Machine-learning estimates, not calculations

ML-predicted r2SCAN+rVV10 gives a film of V3Sn(100) [Pm-3n] on SrTl(111) [Pm-3m] a work of separation of 1.9 J/m². ML-predicted r2SCAN+rVV10 predicts that a film of RbNdS2(0001) [R-3m] on GeAsSe(001) [Pnna] has a work of separation of 0.3 J/m². ML-predicted r2SCAN+rVV10 gives a film of TbTe(100) [Fm-3m] on P(010) [Cmce] (remark: this method failed a lab check: work of separation) a work of separation of 0.8 J/m². ML-predicted r2SCAN+rVV10 predicts that a film of AgCl(100) [Fm-3m] on AlInN2(100) [Pmc21] [wurtzite (11-20)] has a work of separation of 1.6 J/m². ML-predicted r2SCAN+rVV10 gives a film of Pt(110) [Fm-3m] on SrZrO3(010) [Pnma] (remark: this method failed a lab check: work of separation) a work of separation of 2.1 J/m². ML-predicted r2SCAN+rVV10 gives a film of Ir2P(110) [Fm-3m] on SnS(100) [Pnma] (remark: this method failed a lab check: work of separation) a work of separation of 1.3 J/m². ML-predicted r2SCAN+rVV10 predicts that a film of PtTe(0001) [R-3m] on Re(0001) [P63/mmc] has a work of separation of 2 J/m². ML-predicted r2SCAN+rVV10 predicts that Pm-3m K3OI(100) on P63mc GaN(11-20) has a work of separation of 1.7 J/m². ML-predicted r2SCAN+rVV10 predicts that a film of NbC(100) [Fm-3m] on Cu2CdSiS4(010) [Pmn21] (remark: this method failed a lab check: work of separation) has a work of separation of 0.9 J/m². ML-predicted r2SCAN+rVV10 predicts that a film of Rh(111) [Fm-3m] on Cu2GeTe3(101) [Imm2] has a work of separation of 2.5 J/m². ML-predicted r2SCAN+rVV10 gives a film of LaCd(100) [Pm-3m] on Ni3Sn4(100) [C2/m] a work of separation of 2.8 J/m². ML-predicted r2SCAN+rVV10 predicts that I4/mmm MoSi2(110) on F-43m AlSb(111)A (remark: this method failed a lab check: work of separation) has a work of separation of 1.7 J/m². ML-predicted r2SCAN+rVV10 predicts that a film of TiTe2(0001) [P-3m1] on CaF2(111) [Fm-3m] (remark: this method failed a lab check: work of separation) has a work of separation of 0.3 J/m². ML-predicted r2SCAN+rVV10 predicts that P63/mcm Ta5N6(0001) on P-3c1 Mg4Ta2O9(0001) (remark: this method failed a lab check: work of separation) has a work of separation of 3.8 J/m². ML-predicted r2SCAN+rVV10 predicts that a film of YAg(110) [Pm-3m] on TiAl3(101) [I4/mmm] has a work of separation of 2.7 J/m². ML-predicted r2SCAN+rVV10 gives a film of TaN(10-10) [P-62m] on ZrTe(10-11) [P-6m2] a work of separation of 4.3 J/m². ML-predicted r2SCAN+rVV10 gives a film of ThN(100) [Fm-3m] on Ga4GeO8(20-1) [C2/m] (remark: this method failed a lab check: work of separation) a work of separation of 1.6 J/m². ML-predicted r2SCAN+rVV10 predicts that P21/m HfSe3(001) on P42/mnm MgH2(100) has a work of separation of 0.2 J/m². ML-predicted r2SCAN+rVV10 gives a film of ZrIr3(100) [Pm-3m] on KrF2(101) [I4/mmm] (remark: this method failed a lab check: work of separation) a work of separation of 4.7 J/m². ML-predicted r2SCAN+rVV10 predicts that a film of Fe(111) [Im-3m] on TaN(10-10) [P-62m] has a work of separation of 3.9 J/m². ML-predicted r2SCAN+rVV10 predicts that F-43m VFeSb(110) on F-43m TiCoSb(100) has a work of separation of 2.7 J/m². ML-predicted r2SCAN+rVV10 predicts that a film of CaO(100) [Fm-3m] on Na2PtO2(010) [Immm] has a work of separation of 0.6 J/m². ML-predicted r2SCAN+rVV10 predicts that a film of BaMoO3(110) [Pm-3m] on TiW(111) [Fd-3m] [bcc (111)] has a work of separation of 3.3 J/m². ML-predicted r2SCAN+rVV10 gives a film of YNi2(111) [Fd-3m] on TmTl(111) [Pm-3m] a work of separation of 3.1 J/m².